Formula & Space group & Theory & Result \\
\hline
PdGe2Te2S2 & No. 12 & ML-r2SCAN+rVV10 & hole mass 0.52 m_e \\
TeC2O6 & No. 146 & ML-r2SCAN+rVV10 & hole mass 1.88 m_e \\
Na3Np2PuSe6 & No. 12 & ML-r2SCAN+rVV10 & hole mass 1.35 m_e \\
Ca2HfNbO6 & P-1 & ML-r2SCAN+U & hole mass 3.9 m_e \\
Li16ZnHg7O16 & No. 148 & ML-r2SCAN meta-GGA & hole mass 3.8 m_e \\
BaAcScZrO6 & No. 12 & ML-r2SCAN meta-GGA & hole mass 2.41 m_e \\
SrCd2ZnO4 & No. 2 & ML-HSE06 with spin-orbit coupling where it matters, averaged at 300 K, over all directions & mean hole mass in HSE06 2.10 mₑ \\
Ra3MnTa2O9 & P-3m1 & ML-r2SCAN+U & hole mass 3.3 m_e \\